Surrogate-model predictions

When P6222 NbSi2(10-10) on Im-3m Fe(110) is calculated with estimated r2SCAN+rVV10, the work of separation is 4 J/m².
We ran estimated r2SCAN+rVV10 on trigonal Ni$_{2}$In$_{3}$(10$\bar{1}$0) covered by orthorhombic Ir$_{2}$Si(010) and found that its work of separation is 3.01 J/m².